| Crystal | Space group | Functional | Static dielectric constant κ |
|---|---|---|---|
| Sr2(BO3)I | P21/c, No. 14 | ML-DFT-r2SCAN | 8.0 |
| GdLaO3 | P63/mmc, No. 194 | ML-r²SCAN and HSE06 | 23.1 |
| BiAlBr6 | Pnnm | ML-r²SCAN and r²SCAN+rVV10 | 7.9 |
| Mg2VO3(AsO4) | Imm2, No. 44 | ML-DFT-r2SCAN | 9.4 |